Learned estimates of DFT results for real and hypothetical materials (not calculations)

With ML-r²SCAN, we obtain for Ti6AsBi2 in P-62m, hexagonal a R at λ = 633 nm of 54.4 %.
With ML-r²SCAN, we obtain for the Ta-Ni-Zn compound TaNi5Zn2 in I4/mmm, tetragonal a Debye characteristic temperature of 427 K.
Calculations on ScHf2PrP4 (scandium hafnium praseodymium phosphide) in P2/m, monoclinic with ML-r²SCAN yield a longitudinal speed of sound of 5.60 km s⁻¹.
Calculations on MnV2As2O10 in P21 with ML-r²SCAN+U shifted to the HSE06 gap yield an absorption threshold for vertical transitions at α = 1 μm⁻¹ of 2.55 eV.